At the ML-r²SCAN level, the InNbF₆(211) surface [Fm3̄m, no. 225] (from the bulk band edges) shows a VBM depth below vacuum of 7.22 eV.

According to ML-HSE06, the Ba₂YbBiO₆(101̄1) surface [R3̄, no. 148] (from the bulk band edges) has a VBM depth below vacuum of 5.04 eV.

According to ML-HSE06, the BaSrTa₂O₇(001) surface [Immm, no. 71] (from the bulk band edges) has a VBM depth below vacuum of 5.22 eV.

At the ML-HSE06 level, the Sr₄Sb₂O(110) surface [I4/mmm, no. 139] (from the bulk band edges) shows a VBM depth below vacuum of 2.48 eV.

At the ML-r²SCAN level, the Cs₅Li₂Au₇F₂₇(100) surface [C2, no. 5] (from the bulk band edges) shows a VBM depth below vacuum of 6.66 eV.

According to ML-r²SCAN, the (010) surface of Zr(PO4)F [C2/m] (from the bulk band edges) has a VBM depth below vacuum of 9.08 eV.

According to ML-HSE06, the Bi₃LaO₆(101̄) surface [P2/m, no. 10] (from the bulk band edges) has a VBM depth below vacuum of 5.26 eV.

At the ML-HSE06 level, the (100) surface of SrCaAgF5 [Pnma] (from the bulk band edges) shows a VBM depth below vacuum of 6.92 eV.

According to ML-HSE06, the MgVS₃(110) surface [Cmc2₁, no. 36] (from the bulk band edges) has a VBM depth below vacuum of 6.48 eV.

According to ML-r2SCAN+U, the Ca₂Zn(SO₄)₂·2H₂O(001) surface [P1̄, no. 2] (from the bulk band edges) has a VBM depth below vacuum of 7.54 eV.

At the ML-r²SCAN level, the K₂MgTiS₄(133) surface [Fddd, no. 70] (from the bulk band edges) shows a VBM depth below vacuum of 5.57 eV.

According to ML-r²SCAN, the Ba₂MnTiO₅(110) surface [Ima2, no. 46] (from the bulk band edges) has a VBM depth below vacuum of 2.89 eV.